Machine-learning estimates, not calculations

[surrogate r2SCAN+rVV10] LiBr(110) with a TiSb2(112) overlayer (remark: this method failed a lab check: work of separation): work of separation = 0.5 J/m²